Machine-learning estimates, not calculations

Q: What does ML-HSE06 give for B on In's site next to Fe on In's site in c-In2O3?
A: The fixed-charge binding energy for B_In(0) + Fe_In(0) → B_In–Fe_In(0) is 0.05 eV.